# ML estimates for materials that may not exist

Calculations on InAl3S4 (P63mc) with ML-HSEsol yield a static dielectric constant of 7.5.
With ML-r2SCAN+U and HSE06, we obtain for BaMg2F6 (Pnma) a static dielectric constant of 7.9.